Neural-network predictions for materials that may not exist:

- InGaN (In content 18.75%)/In0.1875Al0.5Ga0.3125N heterostructure on a (0001) Al0.0625Ga0.9375N substrate: ML-HSE06 + spin-orbit coupling (remark: this method failed a lab check) VBM of the first layer relative to the second layer 0.3 eV
- GaPSb (Sb content 43.75%)/InAlAs (In content 6.25%) heterostructure on a (001) InP substrate: ML-HSE06 + spin-orbit coupling (remark: this method failed a lab check) VBM of the first layer relative to the second layer 0.7 eV
- Si0.59375Ge0.28125Sn0.125/GaAs heterostructure on a (001) GaAs substrate: ML-HSE06 + spin-orbit coupling (remark: this method failed a lab check) VBM of the first layer relative to the second layer 0.3 eV
- AlAs/InP heterostructure on a (110) In0.375Al0.625As substrate: ML-HSE06 + spin-orbit coupling (remark: this method failed a lab check) VBM of the first layer relative to the second layer -0.1 eV
- In0.5Ga0.5As/In0.125Ga0.875As0.125Sb0.875 on InP(001): ML-HSE06 + spin-orbit coupling (remark: this method failed a lab check) VBM of the first layer relative to the second layer -0.8 eV
- AlAsP (P content 12.5%)/Al0.875Ga0.125As0.3125P0.6875 heterostructure on a (110) AlAs0.66Sb0.34 substrate: ML-HSE06 + spin-orbit coupling (remark: this method failed a lab check) VBM of the first layer relative to the second layer 0.1 eV
- ZnCdTe (Zn content 25%)/InAlP (In content 50%) heterostructure on a (001) Hg0.4375Zn0.5625Te substrate: ML-HSE06 + spin-orbit coupling (remark: this method failed a lab check) VBM of the first layer relative to the second layer 0.2 eV
- InGaAs (In content 50%)/AlGaAs (Al content 37.5%) heterostructure on a (001) InP substrate: ML-HSE06 + spin-orbit coupling (remark: this method failed a lab check) VBM of the first layer relative to the second layer 0.0 eV
- Cd0.5Mg0.5S0.625Te0.375/MgSeS (S content 18.75%) heterostructure on a (001) InP substrate: ML-HSE06 + spin-orbit coupling (remark: this method failed a lab check) VBM of the first layer relative to the second layer 1.2 eV
- InAs/In0.1875Al0.625Ga0.1875As0.6875Sb0.3125 on InP(001): ML-HSE06 + spin-orbit coupling (remark: this method failed a lab check) VBM of the first layer relative to the second layer 0.1 eV
- InGaSb (In content 18.75%)/InAlAs (In content 56.25%) heterostructure on a (110) GaSb substrate: ML-HSE06 + spin-orbit coupling (remark: this method failed a lab check) VBM of the first layer relative to the second layer 0.8 eV
- HgMgTe (Hg content 62.5%)/MgTe heterostructure on a (001) CdTe substrate: ML-HSE06 + spin-orbit coupling (remark: this method failed a lab check) VBM of the first layer relative to the second layer 0.8 eV
- AlGaAs (Al content 25%)/SiGe (Ge content 59.375%) heterostructure on a (001) GaAs substrate: ML-HSE06 + spin-orbit coupling (remark: this method failed a lab check) VBM of the first layer relative to the second layer -0.4 eV
- Al0.625Ga0.375As0.125Sb0.875/Al0.625Ga0.375As0.5625Sb0.4375 heterostructure on a (001) In0.75Al0.25As substrate: ML-HSE06 + spin-orbit coupling (remark: this method failed a lab check) VBM of the first layer relative to the second layer 0.3 eV
- InP/GaAs0.5625Sb0.4375 on InP(110): ML-HSE06 + spin-orbit coupling (remark: this method failed a lab check) VBM of the first layer relative to the second layer -0.8 eV
- In0.875Ga0.125As/AlAs0.125Sb0.875 on GaSb(001): ML-HSE06 + spin-orbit coupling (remark: this method failed a lab check) VBM of the first layer relative to the second layer -0.1 eV
- Al0.5625Ga0.4375N/In0.125Al0.375Ga0.5N on GaN(10−10): ML-HSE06 + spin-orbit coupling (remark: this method failed a lab check) VBM of the first layer relative to the second layer -0.2 eV
- InGaAs (In content 68.75%)/In0.5625Al0.1875Ga0.25As heterostructure on a (001) MgS0.5Se0.375Te0.125 substrate: ML-HSE06 + spin-orbit coupling (remark: this method failed a lab check) VBM of the first layer relative to the second layer 0.2 eV
- In0.375Al0.625As0.4375Sb0.5625/InP heterostructure on a (001) InP substrate: ML-HSE06 + spin-orbit coupling (remark: this method failed a lab check) VBM of the first layer relative to the second layer 0.8 eV
- AlAsSb (Sb content 62.5%)/In0.3125Al0.1875Ga0.5As0.4375Sb0.5625 heterostructure on a (001) InAs substrate: ML-HSE06 + spin-orbit coupling (remark: this method failed a lab check) VBM of the first layer relative to the second layer -0.3 eV
- In0.0625Al0.4375Ga0.5N/In0.125Ga0.875N on Al0.25Ga0.75N(0001): ML-HSE06 + spin-orbit coupling (remark: this method failed a lab check) VBM of the first layer relative to the second layer -0.4 eV
- HgCdTe (Hg content 50%)/InAsP (P content 43.75%) heterostructure on a (001) InP substrate: ML-HSE06 + spin-orbit coupling (remark: this method failed a lab check) VBM of the first layer relative to the second layer 0.7 eV
- In0.1875Al0.3125Ga0.5N/ZnO heterostructure on a (0001) ZnO substrate: ML-HSE06 + spin-orbit coupling (remark: this method failed a lab check) VBM of the first layer relative to the second layer -0.1 eV
- GaAs0.8125Sb0.1875/AlP on Al0.625Ga0.375P(001): ML-HSE06 + spin-orbit coupling (remark: this method failed a lab check) VBM of the first layer relative to the second layer 1.7 eV